Nb₂Cr₄C₃ in P-3m1 was studied in ML-r2SCAN meta-GGA, where its formation energy equals -0.14 eV per atom.